# Estimates from a network trained on simulations (not simulated directly)

tetragonal ZnCaGe₂N₄ (I4̄, no. 82), Li incorporated on the Zn sublattice (Li_Zn)
functional: ML-r²SCAN with HSE06 band edges
remark: further charges may be stable
transition level above valence band (0/-1): 0.59 eV

In7GaP8 (F-43m), Mg on In's site
functional: ML-r²SCAN+rVV10 with HSE06 band edges
remark: further charges may be stable
transition level above valence band (0/-1): 0.04 eV